The ML-estimated atomic volume of As4O10Rb is 13.7 Å³ per atom (room temperature).

Key facts about Au4PClO8
• ML-estimated atomic volume: 15.9 Å³

The ML-estimated atomic volume of Na2C6O5N3H17S2 is 9.56 Å³.

Chapter 3 focuses on Na2S2Tl, with an ML-estimated average volume per atom of 24.9 Å³.

The ML-estimated mean atomic volume of Mn2.25Fe0.75As2H26S8N10 (room temperature) is 11.14 Å³.

The tabulated ML-estimated volume per atom of B2CaF12La2Te is 15.2 Å³.

The ML-estimated volume per atom of C2FK2LuO6 (room temperature) is 13.7 Å³.

Subject: CoHgIO [Pna21] ML-estimated volume per atom V₀
Hi, the value is 23.0 Å³.

At room temperature, Yb0.95Er0.05Sn5Rh has an ML-estimated volume per atom of 23.7 Å³.

Subject: VAlO4 ML-estimated mean atomic volume
Hi, the value is 11.7 Å³/atom.

The ML-estimated mean atomic volume of H3N5Te is of order 12.87 Å³.